Estimates, from a fitted model

ML-estimated formation enthalpy [eV/atom]:
Ta₂P₄Se₃S₆ is -0.56
Gd₂K₂ClF₁₁ is -3.3
hexagonal Bi₃Nd₅ (P6₃/mcm) is -0.9
Cs₄In₃Br₁₇Hg₂ is -1.3
tetragonal Pr₂S₂O (P4/nmm) is -3.0
Ho2GeO5 is -3.3
BeSi₂O₅ is -3.1
La₀.₈Ce₀.₂H₂.₉ is -0.63